Approximate values from a learned model for real and hypothetical materials (not first-principles results)

| Formula | Space group | System | Functional | Remark | Result |
|---|---|---|---|---|---|
| Zn8Sn12Ge5S30 | C2221 | - | ML-r2SCAN+rVV10 | - | modulus of rigidity 21.1 GPa |
| CaLu2O4 | Cmcm | - | ML-r2SCAN+U | - | compression modulus 141 GPa |
| Zr(AsO4)F | C2/m | - | ML-r2SCAN | - | compression modulus 128 GPa |
| monolayer PtS2 on Au(110) | - | - | ML-r2SCAN+rVV10 with HSE06 band edges | this method failed a lab check | electron barrier height 0.84 eV |
| In4Ga5Sn2 | P2/m | - | ML-r2SCAN | - | plasma energy ħω_p 6.54 eV |
| MgBeAl2O4F2 | Pnma | - | ML-r2SCAN | - | ε_inf 2.63 |
| Ca2Nb2O7 | Cmc2_1 | - | ML-r2SCAN | - | me* 1.43 mₑ |
| ITZO glass (In:Zn:Sn = 80:14:6) | - | - | ML-r2SCAN+rVV10 | a learned potential made the glass | Young's modulus 109 GPa |
| amorphous Si45Y35Al14Ti6 oxide | - | - | an ML model of a learned potential | - | ρ_mass 3.49 g/cm^3 |
| (21-31) NaCrSe2 surface | R-3m | from the bulk band edges | ML-r2SCAN+rVV10 | - | VBM depth below vacuum 4.74 eV |
| Ti4ZnAlN2 | P-4m2 | - | ML-r2SCAN | - | estimated energy band gap 0.00 eV |
| Cs2TlMg2F7 | Pmn2_1 | - | ML-r2SCAN | - | estimated energy band gap 5.32 eV |
| Ba3Nb6Ga2Ge3N18 | Pna2_1 | - | ML-r2SCAN | - | me* 2.06 mₑ |
| Se-Sb-Si glass (14 at.% Sb and 9 at.% Si, balance Se) | - | - | ML-r2SCAN+rVV10 | a learned potential made the glass | energy of formation from the elements -0.13 eV per atom |
| CdHg4S5 | P3m1 | - | ML-r2SCAN | - | ε∞ (r2SCAN) 9.4 |
| amorphous Sr86Ca9B5 oxide | - | - | ML-r2SCAN+rVV10 | a learned potential made the glass | mass density ρm 4.25 g/cm^3 |
| KInSiTe4 | I222 | - | ML-HSEsol | - | static εr 9.9 |
| KTaO3/Sr0.5Ca0.5Zr0.75Ti0.25O3 interface grown on LSAT(001) | - | - | an ML model of a dielectric-dependent hybrid + spin-orbit coupling | this method failed a lab check | conduction band discontinuity ΔEc (positive if higher in the second layer) 1.05 eV |
| TlAgMoO2F4 | P4/nmm | (001) surface, from the bulk band edges | ML-r2SCAN | - | VBM depth below vacuum 6.06 eV |
| Tl3TaO7 | C222_1 | - | ML-r2SCAN | - | average linear thermal expansivity at room temperature 6.2 ppm/°C |
| Zr2CBi | P6_3/mmc | - | ML-r2SCAN | - | modulus of rigidity 54 GPa |
| Sn | Fd-3m | isolated Nb solute atom | ML-r2SCAN | - | E_sol relative to the pure solute element 2.75 eV |
| V3TiTe6 | Ia-3 | - | ML-r2SCAN, quasi-harmonic to first order | - | mean linear thermal expansion coefficient at room temperature from r2SCAN 14.0 ppm/°C |
| a-Al2O3 covered by largely disordered LaMg | - | - | ML-r2SCAN | a learned potential made the glass | unrelaxed Wad 3.20 J m-2 |
| P-62m TaN(11-20)/Cmcm CaSO4(010) interface | - | - | ML-r2SCAN+rVV10 | this method failed a lab check | work of separation per unit area 0.40 J m-2 |
| (100) Y7Cu2Te2 surface | Imm2 | - | ML-r2SCAN | - | E_vac − EF 3.19 eV |
| Rh4Pd3 | R-3m | - | ML-r2SCAN | - | E_form 0.06 eV per atom |
| CoRu on amorphous HfO2 | - | - | ML-r2SCAN | a learned potential made the glass | unrelaxed Wad 2.05 J m-2 |
| CuPd(110) coating on LaAlO3(10−14) | - | - | ML-r2SCAN+rVV10 with HSE06 band edges | - | electron barrier height 1.97 eV |
| Ba2OS | P4/nmm | at 300 K | ML-r2SCAN+rVV10 | - | isotopically pure κph 2.82 W m-1 K-1 |
| (001) NiCaMn2O6 surface | Pmc2_1 | from the bulk band edges | ML-r2SCAN+U | - | VBM depth below vacuum 6.03 eV |
| SiHfON glass (37.3 at.% Si, 2.4 at.% Hf, 22.3 at.% O and 38 at.% N) | - | - | ML-r2SCAN with HSE06's shift | a learned potential made the glass; this method failed a lab check | estimated optical band gap Eg from the Tauc plot 4.24 eV |